crystal; symmetry; functional; interband part of Im ε(ω) at a photon energy of 3 eV
Mg3Zn11; Immm, No. 71; ML-r2SCAN; 10.3
Nb2Ru5Si2Ba; P4/mbm, No. 127; ML-r2SCAN; 23.2